Estimated by a model fitted to DFT

- TiAl(110) [P4/mmm] on NaInSe₂(101̄4) [R3̄m]: estimated r2SCAN+rVV10 (remark: this method failed a lab check: work of separation) interfacial work of separation 1.55 J/m^2
- Pnma TiB(001) on Pm-3m Ti3AlN(100): estimated r2SCAN+rVV10 interfacial work of separation 5.9 J/m^2
- HfGe₂(010) [Cmcm] on HgIn(011̄2) [R3̄m]: estimated r2SCAN+rVV10 interfacial work of separation 1.62 J/m^2
- HfGe₂(010) [Cmcm] on TmTl(111) [Pm3̄m]: estimated r2SCAN+rVV10 interfacial work of separation 2.32 J/m^2
- Pm-3m NdZn(111) on P63/mmc Ru(0001): estimated r2SCAN+rVV10 interfacial work of separation 3.56 J/m^2
- TaN(101̄0) [P6̄2m] on Zr₃Te(110) [I4̄]: estimated r2SCAN+rVV10 interfacial work of separation 4.79 J/m^2
- Y₂C(101̄4) [R3̄m] on Cu₆Sn₅(001) [C2/c]: estimated r2SCAN+rVV10 interfacial work of separation 2.33 J/m^2
- Zr(101̄1) [P6₃/mmc] on Ti₃Ge(101) [I4̄]: estimated r2SCAN+rVV10 interfacial work of separation 3.56 J/m^2
- Immm CsS(010) on P63/mmc GaS(0001): estimated r2SCAN+rVV10 interfacial work of separation 0.22 J/m^2
- Bi₂O₂Se(103) [I4/mmm] on BAs(110) [F4̄3m]: estimated r2SCAN+rVV10 interfacial work of separation 0.91 J/m^2
- Ni(001) on GaPO4(01−12) (berlinite structure): estimated r2SCAN+rVV10 (remark: this method failed a lab check: a work of adhesion's change between two substrates) interfacial work of separation 1.7 J/m^2
- LuMg(111) [Pm3̄m] on TiAl₃(001) [I4/mmm]: estimated r2SCAN+rVV10 interfacial work of separation 2.42 J/m^2
- P63/mmc AuSn(0001) on I41/amd YSi2(101): estimated r2SCAN+rVV10 interfacial work of separation 2.26 J/m^2
- SrHg(100) [Pm3̄m] on KMgF₃(100) [Pm3̄m]: estimated r2SCAN+rVV10 (remark: this method failed a lab check: work of separation) interfacial work of separation 1.04 J/m^2
- NiTe₂(0001) [P3̄m1] on InGaAs₂(100) [P4̄m2] [zincblende (110)]: estimated r2SCAN+rVV10 (remark: this method failed a lab check: work of separation) interfacial work of separation 0.43 J/m^2
- ZrN(100) [Fm3̄m] on TiAl(001) [P4/mmm]: estimated r2SCAN+rVV10 interfacial work of separation 3.12 J/m^2
- Fm-3m TiC(100) on Cmmm BiTi8O7(010): estimated r2SCAN+rVV10 interfacial work of separation 2.56 J/m^2
- P63/mmc Lu(0001) on R-3m Ti8C5(01-15): estimated r2SCAN+rVV10 interfacial work of separation 3.33 J/m^2
- Fm-3m Ag(100) on Fm-3m CdF2(110): estimated r2SCAN+rVV10 (remark: this method failed a lab check: work of separation) interfacial work of separation 0.89 J/m^2
- CuS₂(110) [Pa3̄] on Na(110) [Im3̄m]: estimated r2SCAN+rVV10 interfacial work of separation 1.79 J/m^2
- Pnnm Pd2B(101) on P-6m2 MoC(11-20): estimated r2SCAN+rVV10 interfacial work of separation 4.15 J/m^2
- Ni₃C(101̄4) [R3̄c] on Zr₂Ni(110) [I4/mcm]: estimated r2SCAN+rVV10 interfacial work of separation 5.13 J/m^2
- LiZn(100) [Fd3̄m] on GaAs(110) [F4̄3m]: estimated r2SCAN+rVV10 (remark: this method failed a lab check: work of separation) interfacial work of separation 1.18 J/m^2
- NdMg₂(100) [Fd3̄m] on YGe₃(010) [Cmcm]: estimated r2SCAN+rVV10 interfacial work of separation 2.67 J/m^2
- VH₂(110) [Fm3̄m] on Ag(100) [Fm3̄m]: estimated r2SCAN+rVV10 interfacial work of separation 1.93 J/m^2
- Mo₂GaC(101̄0) [P6₃/mmc] on InAs(110) [F4̄3m]: estimated r2SCAN+rVV10 (remark: this method failed a lab check: work of separation) interfacial work of separation 1.04 J/m^2
- Nd₂O₂Se(011̄1) [P3̄m1] on AgCl(100) [Fm3̄m]: estimated r2SCAN+rVV10 interfacial work of separation 0.92 J/m^2
- Ta₂C(011̄1) [P3̄m1] on ScPd₃(110) [Pm3̄m]: estimated r2SCAN+rVV10 interfacial work of separation 3.8 J/m^2
- TbTe(100) [Fm3̄m] on InGaP₂(100) [P4̄m2] [zincblende (110)]: estimated r2SCAN+rVV10 (remark: this method failed a lab check: work of separation) interfacial work of separation 0.89 J/m^2
- I4/mmm WSi2(101) on Pnma BaCu2Se2(001): estimated r2SCAN+rVV10 (remark: this method failed a lab check: work of separation) interfacial work of separation 2.08 J/m^2
- Sn(100) [I4₁/amd] on Rb₂Se(110) [Fm3̄m]: estimated r2SCAN+rVV10 (remark: this method failed a lab check: work of separation) interfacial work of separation 0.49 J/m^2
- SrZnO₂(001) [Pnma] on Ca₂SnO₄(010) [Pbam]: estimated r2SCAN+rVV10 interfacial work of separation 2.77 J/m^2